The ML-estimated S-wave velocity of CaGaBSe4, for what it's worth, is 2.3 km/s.